Rough figures, taken from calculations and perturbed at random.

The approximate HSE06 hybrid DFT number for the pairing energy for neutral pair from neutral constituents (positive means attraction) of a nearest-neighbor C_i–H_i pair in Si is 3.3 eV.
The predicted pairing energy for neutral pair from neutral constituents (positive means attraction) for a nearest-neighbor La_Sr–V_Sr pair in tetragonal SrTiO3 (I4/mcm, No. 140) (remark: sensitive to the host's soft mode; the perfect host can distort, which the reference lacks; the host may rearrange around v_Sr(0)), using approximate HSE06 hybrid DFT, is about 2.46 eV.
Question: For N_Ge or N_Si at the interface between Si and the Si0.75Ge0.25(001) substrate (1.66×10¹⁴ cm⁻²) (remark: another sort of site lies lower; the alloy is an ordered stand-in; a nearly equal site gives another shift), what is the band offset shift (Si − Si0.75Ge0.25) in approximate HSE06 hybrid DFT? Answer: about 0.0 eV.
Modelling substitutional Zn on Ge or Si sites at the Si0.5Ge0.5/Si(111) interface (1.95×10¹⁴ cm⁻²) (remark: the alloy is an ordered stand-in) with approximate HSE06 hybrid DFT, one finds that the dopant energy at the interface relative to that in bulk Si0.5Ge0.5 is about 0.1 eV.
In the approximate HSE06 + SOC description of In0.4375Ga0.5625As/In0.625Ga0.375As, (001) orientation, at the in-plane lattice constant of InP, the band offset CBM(In0.625Ga0.375As) − CBM(In0.4375Ga0.5625As) is -0.04 eV.
The value we adopt for the approximate r2SCAN meta-GGA W_sep (unrelaxed) of a La3W electrode on a-SiO2 (remark: a learned potential made the glass) is about 2.48 J/m².
The approximate r²SCAN with hybrid band edges prediction for the valence band discontinuity (barrier for holes) of an a-TbO1.29N0.14/Si3Ge stack (remark: a learned potential made the glass; this method failed its lab check; 4f levels left out) is about 0.9 eV.
The approximate HSE06 hybrid DFT number for the dopant energy at the interface relative to that in bulk Si0.75Ge0.25 of Zn_Ge or Zn_Si at the interface between Si and the Si0.75Ge0.25(001) substrate (1.66×10¹⁴ cm⁻²) (remark: the alloy is an ordered stand-in) is about -0.1 eV.
